SnCu$_3$O$_5$ [No. 1], at 300 K
functional: ML-DFT-r2SCAN
median phonon MFP for thermal transport: 52 nm

SnCoPoO [No. 129]
functional: ML-r²SCAN+rVV10
total density of states (TDOS) at E$_F$: 0.37 per eV per atom

TiBe$_8$Zn$_4$ [No. 87]
functional: ML-DFT-r2SCAN
total density of states (TDOS) at E$_F$: 0.23 per eV per atom

In5Sn2Te [I4/mcm]
functional: ML-DFT-r2SCAN
elastic modulus c$_{66}$: 9 GPa

ordered Ca$_2$BiSb$_{0.5}$P$_{0.5}$ [No. 10]
functional: ML-r²SCAN+rVV10
Poisson's ratio: 0.26

Pd5SnAs [P4/mmm], (001) surface
functional: ML-DFT-r2SCAN
half the trace of the surface stress tensor (tensile positive): 1.5 N/m

Ni$_2$Pd [No. 139]
functional: ML-DFT-r2SCAN
bulk-to-shear modulus ratio: 2.5

ordered Mg$_{0.4}$Cd$_{0.2}$Zn$_{0.4}$Se [No. 119]
functional: ML-r²SCAN+rVV10 and r²SCAN
hole Fröhlich coupling constant: 1.3